These calculated values have been blurred a little, so none is exact.

Estimated Schottky barrier height for electrons for TaB on c-BN(001) (remark: this method failed its lab check) (approximate r2SCAN with HSE06 band edges): about 2.72 eV.
For the W_sep for an InN (11-20)/RbMnF3 (100) junction, the approximate r2SCAN+rVV10 value is about 2.02 J m⁻².
Turning to N on O's site next to O on N's site in Si2N2O (Cmc21), the approximate DFT-r2SCAN association energy for N_O^{0} + O_N^{1+} -> (N_O–O_N)^{1+} (isolated defects minus complex) amounts to -0.05 eV.
Approximate r2SCAN+rVV10 predicts the rigid work of separation for Ti (11-20)/monolayer InSe (remark: the sheet didn't stay whole) to be about 5.82 J m⁻².
We consider yttrium-vacancy-assisted migration of yttrium-site lanthanum in rhombohedral YOF (charge state -3), for which the approximate DFT-r2SCAN maximum E_saddle among steps that move the dopant is 3.38 eV.
According to approximate DFT-r2SCAN, the 3D migration barrier for selenium-vacancy-assisted migration of selenium-site chlorine in zinc-blende ZnSe (charge state +3) (remark: The guest and the vacancy have formal charges of one sign, so they may repel, and be kept together only by the definition) equals 1.34 eV.
Within the approximate DFT-r2SCAN approximation, the vacancy formation energy E_f for W migration by the vacancy mechanism in Ag (Fm-3m, fcc, on Ag's site, paired with a vacancy of Ag) (remark: The lowest form has the vacancy as far from the guest as the definition allows, so they may repel, and be kept together only by the definition) takes the value about 0.95 eV.
As for Al with Sr in solid solution (500 K), the ΔG_seg at grain boundaries with approximate DFT-r2SCAN comes out at -1.57 eV.
The vacancy formation energy E_f for copper-vacancy-assisted migration of copper-site germanium in fcc Cu, according to approximate DFT-r2SCAN, is 0.7 eV.
Entry for Co with Hg in solid solution (400 K): approximate DFT-r2SCAN ΔG_seg at grain boundaries = about -0.92 eV.
System: niobium-vacancy-assisted migration of niobium-site copper in bcc Nb; functional: approximate DFT-r2SCAN; vacancy formation energy E_f: 2.90 eV.
Approximate DFT-r2SCAN predicts the unrelaxed work of adhesion for a largely disordered Zr3Os gate on Al2O3, with 4.5 interfacial O atoms per nm² (remark: a learned potential made the glass) to be 3.12 J m⁻².
Question: For a complex of oxygen on the carbon site and boron on the silicon site in β-SiC, what is the association energy for B_Si^{1-} + O_C^{2+} -> (B_Si–O_C)^{1+} (isolated defects minus complex) in approximate DFT-r2SCAN? Answer: 2.4 eV.
The approximate DFT-HSE06 functional places the association energy for p-type limit, EF = Ev (isolated defects minus complex) for a complex of the hydrogen interstitial and an oxygen vacancy in argutite (GeO2) at -0.58 eV.
When Al in place of Ge or Si at the interface of Si0.5Ge0.5 on Si(110) (1.19×10¹⁴ per cm²) (remark: the alloy is an ordered stand-in) is treated with approximate DFT-r2SCAN, the segregation energy E_seg from the Si0.5Ge0.5 interior is 0.06 eV.
Density functional theory with approximate DFT-HSE06 puts the ε(1+/0) − Ev for Li on Be's site in wurtzite BeO (P63mc) at about 0.42 eV.
